# Surrogate-model predictions for known or invented materials

formula & symmetry & case & theory & remark & result \\
\hline
Zn2As2O7 & C2/m, no. 12 & - & ML-HSE & - & estimated band gap 4.15 eV \\
InxAl1−xN (x = 0.1875)/In0.125Al0.625Ga0.25N, strained to GaN (10−10) & - & - & ML-HSE06 + spin-orbit coupling & this method failed a lab check & electron barrier from the first layer into the second 0.00 eV \\
Sn2Bi2Te5 & P-3m1, no. 164 & at T = 300 K & ML-r2SCAN+rVV10 & - & isotopically pure lattice thermal conductivity 1.18 W/(m K) \\
Dy4Te3Se4 & C2/m, no. 12 & Va_Se defect, in the growth regime where the defect forms most readily & ML-r2SCAN+rVV10 with HSE06 band edges & further charges may be stable & formation energy with Fermi level in mid gap 1.84 eV \\
Al(111) on NbC(001) (rock salt structure) & - & - & ML-r2SCAN+rVV10 & this method failed a lab check & work of separation 1.76 J/m² \\
Ba6Ni2GeTe6F6 & Pm & - & ML-r2SCAN+rVV10 & - & estimated band gap 0.09 eV \\
amorphous Ge33S39Te28 & - & - & ML-r2SCAN+rVV10 & a learned potential made the glass & density 4.00 g/cm³ \\
V3Os & Pm-3n, no. 223 & - & ML-r²SCAN & - & mean linear thermal expansion at 300 K 5.7 ppm/K \\